Learned estimates of DFT results:

At the ML-HSE06 + SOC level, the GaSb/Zn0.75Hg0.25Te heterojunction (substrate: InAs(001)) (remark: this method failed a lab check) shows a barrier height for electrons going from the first layer to the second layer of 0.15 eV.
According to ML-HSE06 + SOC, the Zn0.5Cd0.5S0.375Se0.625/In0.75Al0.25As0.4375P0.5625 heterojunction (substrate: InP(110)) (remark: this method failed a lab check) has a barrier height for electrons going from the first layer to the second layer of 0.25 eV.
At the ML-HSE06 + SOC level, the In0.25Al0.75As0.125P0.875/Ga0.75Al0.25P heterojunction (substrate: AlP(001)) (remark: this method failed a lab check) shows a barrier height for electrons going from the first layer to the second layer of 0.33 eV.
At the ML-HSE06 + SOC level, AlAs0.1875P0.8125/ZnSe on Si0.75Ge0.25(001) (remark: this method failed a lab check) shows a barrier height for electrons going from the first layer to the second layer of 0.24 eV.